Machine-learned estimates follow: all values approximate what the named method would give, and none is a calculation or measurement. Some random noise has been added.

In ML-predicted HSE06 hybrid DFT, the binding energy of the complex for neutral defects (energy released on pairing) associated with an interstitial Li atom next to C replacing Si in beta-silicon nitride is 1.6 eV.
The ML-predicted HSE06 hybrid DFT value of the pair dissociation energy (energy needed to split the neutral pair into isolated neutral defects) for a single tantalum adatom next to a single iron adatom in ML WSe₂ is about 0.9 eV.
Note on Na on Ga's site next to interstitial Li in zinc-blende GaP (F-43m): binding energy (positive if they attract) (between neutral defects) with ML-predicted HSE06 hybrid DFT is about 2.4 eV.
Estimated complex binding energy (neutral defects, positive if bound) for the complex formed by a Cd atom occupying a Si lattice site and an interstitial F atom in Si2N2O (#36) (ML-predicted HSE06 hybrid DFT): 1.4 eV.
If ML-predicted HSE06 hybrid DFT is used for a substitutional Au dopant next to vanadium at an interstitial site in diamond (C), the resulting binding energy of the complex (isolated defects minus complex) for neutral pair from neutral constituents is 4.2 eV.
Method: ML-predicted HSE06 hybrid DFT; property: association energy (neutral pair from neutral constituents, positive = bound); structure: substitutional Bi paired with an interstitial N atom in C (Fd-3m); value: about 4.1 eV.
For a chromium–chlorine defect pair (Cr_{i}–Cl_{As}) in cubic BAs (F-43m), the binding energy (positive if they attract) (between neutral defects) at the ML-predicted HSE06 hybrid DFT level of theory is about 1.2 eV.
Within ML-predicted HSE06 hybrid DFT, the binding energy (positive if they attract) (between neutral defects) for Cr on Ga's site next to Na on Ga's site in zinc-blende GaP (F-43m) comes to about 1.25 eV.
The ML-predicted HSE06 hybrid DFT data give the binding energy (positive if they attract) (between neutral defects) for the (Ru_Al–F_O) defect complex in corundum (alumina) as about 1.8 eV.
According to ML-predicted HSE06 hybrid DFT, the complex binding energy for neutral defects (isolated defects minus complex) for hydrogen on the oxygen site complexed with titanium on the zinc site (H$_{\mathrm{O}}$–Ti$_{\mathrm{Zn}}$) in wurtzite zinc monoxide equals 0.0 eV.
Note on La on Hf's site next to Sb on O's site in HfZrO4 (Pc, an ordered alloy): pairing energy (neutral pair from neutral constituents, positive means attraction) with ML-predicted HSE06 hybrid DFT is 1.80 eV.
